Neural-network predictions for materials that may not exist.

mercury zinc sulfide (HgZnS₂) (#26) was studied in ML-r2SCAN, where its electron effective mass m* equals 0.130 m_0.
Within ML-r2SCAN+rVV10, bilayer CsHg5Cl11 (remark: this method failed a lab check) is found to have a work of adhesion of 0.375 J/m^2.